Machine-learning estimates, not calculations

surrogate r2SCAN predicts that the interstitial Si atom with charge 0 in monoclinic HfO2 has a migration barrier of 2.3 eV. ML-predicted HSE06 predicts that N substituting C and migrating via a C vacancy in charge state -1 in 3C-SiC has a migration barrier of 4.11 eV. ML-predicted HSE06 predicts that interstitially diffusing Sb in charge state +5 in Cu2O (cuprite) has a hopping barrier for long-range diffusion of 1.4 eV. ML-estimated r2SCAN predicts that C hopping via vacancies in GeO2 (space group P42/mnm) (rutile, on O's site, paired with a vacancy of O, charge 0) has an energy barrier for diffusion (excluding formation) of 2.85 eV. ML-r2SCAN predicts that interstitial Ag atoms in the 0 charge state in AlN (space group P63mc) (wurtzite) has a diffusion barrier of 0.7 eV. estimated r2SCAN predicts that W migration by the interstitial mechanism in MoS2 (space group P63/mmc) (bulk 2H, charge +1) has a migration barrier of 1.28 eV. ML-r2SCAN gives As_Ca + V_Ca complex with charge -1 in CaF2 (space group Fm-3m) (fluorite-type) a diffusion barrier of 1.92 eV. surrogate r2SCAN predicts that the 0 state of Be in interstitial configuration in C (diamond-cubic) has a rate-limiting migration barrier of 1.76 eV. ML-r2SCAN gives the Si interstitial, q = +2 in La2O3 (hexagonal) a migration barrier of 1.43 eV. surrogate r2SCAN gives Ga on N moving with a neighbouring V_N in ZrN (space group Fm-3m) (rock-salt) a diffusion barrier of 3.9 eV. estimated r2SCAN predicts that mobile interstitial Re in the +2 charge state in Si3N4 (β-phase) has an activation energy for migration of 1.19 eV. estimated r2SCAN predicts that Fe migration by the interstitial mechanism in HfSiO4 (space group I41/amd) (zircon-type, charge +1) has a migration energy of 0.53 eV. ML-predicted r2SCAN predicts that Sn_i in the +1 charge state in zinc-blende AlAs has a kinetic barrier to long-range diffusion of 1.37 eV. ML-estimated HSE06 predicts that vacancy-mediated Cu_Sc (V_Sc partner), q = -4 in bixbyite Sc2O3 has an energy barrier for diffusion (excluding formation) of 2.22 eV. ML-estimated r2SCAN gives interstitial Al diffusion in SiGe (space group F-43m) (ordered zinc-blende, charge +3) a migration barrier of 1.08 eV. ML-HSE06 predicts that Te on interstitial sites [0] in SiO2 (space group P3221) (α-quartz) has an energy barrier for diffusion (excluding formation) of 0.62 eV.